Al4RhPtIn2 [P-6m2, #187] by ML-r²SCAN → reflectance (450 nm) 52 %
Y3Cu2Ga9 [Immm, #71] by ML-r²SCAN → reflectance (450 nm) 60 %
Sc3MgRh [C2/m, #12] by ML-r²SCAN → reflectance (450 nm) 45 %
Sc3Hf2N4 [R-3m, #166] by ML-r²SCAN → reflectance (450 nm) 37 %
SrCr2As2 [Amm2, #38] by ML-r²SCAN → reflectance (450 nm) 35 %
Ba5Sr3CaMg4Sn3 [P3m1, #156] by ML-r²SCAN → reflectance (450 nm) 48 %
Ta16Mn3Co21Cu8 [P2/m] by ML-r²SCAN → reflectance (450 nm) 54 %
ZrDyNiAu [Amm2, #38] by ML-r²SCAN → reflectance (450 nm) 50 %